compound, symmetry, functional, 11 component of the elastic stiffness tensor in Voigt notation [GPa]
La₂NiSi₃, Fmmm, ML-r²SCAN, 195
Zr₂TiSN, P4/mmm, ML-r²SCAN, 302